Surrogate-model predictions

AlPO4 (10−12) (berlinite structure)–Ce (111) interface / ML-predicted r2SCAN+rVV10 (remark: this method failed a lab check: a work of adhesion's change between two substrates) / work of separation: 1.68 J/m2
P-6m2 TaN (10-10) deposited on P4/nmm PbBrF (001) / ML-predicted r2SCAN+rVV10 (remark: this method failed a lab check: work of separation) / work of separation: 0.34 J/m2
Pm-3m ScAl3 (110) deposited on P2_1/m MoTe2 (001) / ML-predicted r2SCAN+rVV10 / work of separation: 1.02 J/m2
I4/m Hf5Te4 (110) deposited on P4/mmm NbRu (110) / ML-predicted r2SCAN+rVV10 / work of separation: 2.29 J/m2
P6/mmm BaAg5(10-10) on Fm-3m MgO(100) / ML-predicted r2SCAN+rVV10 (remark: this method failed a lab check: work of separation) / work of separation: 0.62 J/m2
P-6m2 ZrTe (10-10) deposited on Immm V3B4 (112) / ML-predicted r2SCAN+rVV10 / work of separation: 1.09 J/m2
Fm-3m Co2FeSi(111) on Fd-3m Si(111) / ML-predicted r2SCAN+rVV10 (remark: this method failed a lab check: work of separation) / work of separation: 4.49 J/m2
Fm-3m Ir2P(110) on P63/mmc Ru(10-11) / ML-predicted r2SCAN+rVV10 / work of separation: 4.74 J/m2